* Si1−xSnx (x = 0.0625)/HgxZn1−xSe (x = 0.125) heterojunction, coherently strained to (110)-oriented Si: ML-HSE06 + spin-orbit coupling (remark: this method failed a lab check) hole barrier from Si0.9375Sn0.0625 into Hg0.125Zn0.875Se 0.56 eV
* GaAs0.8125Sb0.1875/Si0.53125Ge0.46875 on Ge(110): ML-HSE06 + spin-orbit coupling (remark: this method failed a lab check) hole barrier from GaAs0.8125Sb0.1875 into Si0.53125Ge0.46875 0.09 eV
* In0.25Al0.75As0.1875P0.8125/Ge heterojunction, coherently strained to (001)-oriented Si: ML-HSE06 + spin-orbit coupling (remark: this method failed a lab check) hole barrier from In0.25Al0.75As0.1875P0.8125 into Ge -1.41 eV
* AlxGa1−xAs (x = 0.125)/Al0.0625Ga0.9375As0.5P0.5 heterojunction, coherently strained to (110)-oriented GaAs: ML-HSE06 + spin-orbit coupling (remark: this method failed a lab check) hole barrier from Al0.125Ga0.875As into Al0.0625Ga0.9375As0.5P0.5 0.13 eV
* Al0.625Ga0.375As0.125Sb0.875/In0.1875Al0.8125As0.125Sb0.875 on Al0.8125Ga0.1875Sb(001): ML-HSE06 + spin-orbit coupling (remark: this method failed a lab check) hole barrier from Al0.625Ga0.375As0.125Sb0.875 into In0.1875Al0.8125As0.125Sb0.875 0.12 eV
* Zn0.125Cd0.875S/In0.4375Ga0.5625As on In0.1875Al0.8125Sb(001): ML-HSE06 + spin-orbit coupling (remark: this method failed a lab check) hole barrier from Zn0.125Cd0.875S into In0.4375Ga0.5625As -1.23 eV
* In0.5Ga0.5As0.4375Sb0.5625/InxAl1−xAs (x = 0.9375) heterojunction, coherently strained to (001)-oriented GaAs: ML-HSE06 + spin-orbit coupling (remark: this method failed a lab check) hole barrier from In0.5Ga0.5As0.4375Sb0.5625 into In0.9375Al0.0625As 0.61 eV
* AlxGa1−xAs (x = 0.0625)/In0.1875Ga0.8125As0.4375P0.5625 heterojunction, coherently strained to (110)-oriented Ge: ML-HSE06 + spin-orbit coupling (remark: this method failed a lab check) hole barrier from Al0.0625Ga0.9375As into In0.1875Ga0.8125As0.4375P0.5625 0.19 eV